Read every value below as a machine-learned estimate of what the stated method would give, not as a calculation or measurement. Some random noise has been added.

Estimated pair binding energy (neutral pair from neutral constituents, > 0 is attractive) for interstitial Fe next to interstitial O in diamond cubic Si (Fd-3m) (estimated HSE06): about 0.42 eV.
For Nb(110) deposited over an amount of Cl equivalent to 0.56 ML on Si-terminated La2SiO5(010) (X1 oxyorthosilicate structure) (remark: not checked against measurements), estimated r2SCAN gives the relaxed work of separation as 0.2 J/m2.
Our estimated r2SCAN estimate of the impurity-modified work of separation for the Au(111)/Ni2Si(210) (Co2Si structure) junction incorporating S impurities at 4.0e14 cm⁻² (remark: not checked against measurements) is 0.9 J/m2.
Checked the estimated HSE06 binding energy (positive if they attract) (between neutral defects) for the complex formed by the titanium vacancy and rhenium incorporated on the strontium sublattice in tetragonal SrTiO3 (I4/mcm, no. 140) and got about 5.96 eV.
Modelling a W_Sn-S_i pair in α-SnO with estimated HSE06, one finds that the E_bind for neutral pair from neutral constituents (positive = bound) is 2.23 eV.
Based on estimated HSE06, the Eb (energy cost of separating the pair) for neutral defects for an Oᵢ-Pd_Ge pair in α-quartz germanium dioxide (P3₁21, No. 152) is estimated at about 2.1 eV.
The value we adopt for the estimated HSE06 pairing energy for neutral defects (energy cost of separating the pair) of a pair made of a ruthenium interstitial defect and a carbon interstitial defect in zinc-blende SiGe (F-43m, no. 216, long-range-ordered alloy) is about 0.9 eV.
For the pair binding strength (energy by which the neutral pair lies below its separate neutral constituents) of the nearest-neighbour configuration of the As_S substitutional defect and Si at a site normally held by Mo in monolayer MoS2, estimated HSE06 yields 0.7 eV.
The estimated r2SCAN functional places the impurity-modified work of separation for Sc2O3(110) (bixbyite structure) covered first with 3.7 atoms of Cl per square nanometre and then with Na(110) (remark: not checked against measurements) at 1.0 J/m2.
For reference, the estimated HSE06 incremental interstitial binding energy for the complex formed when interstitial Hf joins a vacancy with three Sn on neighbouring lattice sites in diamond-cubic Ge (remark: all defects neutral) is 2.2 eV.
For reference, the estimated r2SCAN segregation energy per dopant atom for Nb at an interstitial site at the interface of ZrGe on Si(001) (remark: an idealized interface) is -2.9 eV.
In estimated r2SCAN, the interfacial dopant segregation energy associated with an interstitial vanadium atom located at the Si(110)/Zn boundary (remark: an idealized interface) is -2.05 eV.
The estimated HSE06 data give the capture energy (drop in energy on adding one neutral interstitial to the neutral cluster) for interstitial H added to a vacancy decorated with four P on adjacent substitutional sites in Ge as about 2.12 eV.
Question: For Sb(0001) deposited over 5.3 Al atoms per square nanometre on RuB2(110) (ruthenium diboride structure) (remark: this method has passed no lab check, and failed one on pairs that react), what is the relaxed separation energy per unit area in estimated r2SCAN+rVV10? Answer: 1.3 J/m2.
Density functional theory with estimated HSE06 puts the binding energy (> 0 is attractive) for neutral pair from neutral constituents for the $\mathrm{Fe_{i}}$–$\mathrm{Te_{O}}$ center in anatase titania (I4$_{1}$/amd, tetragonal) at 0.6 eV.
The entry for Ga on a host lattice site at an interface site in the Sr/Si(001) stack (remark: an idealized interface) records the estimated r2SCAN solute segregation energy (energy with the dopant at its preferred interface site less that with it in the semiconductor) as about -1.41 eV.
Estimated r2SCAN predicts the segregation energy (energy change on moving the dopant from inside the semiconductor to its most stable interface site) for one Al atom in place of a host Si atom at the interface of Al on Si(111) (remark: an idealized interface) to be -1.1 eV.
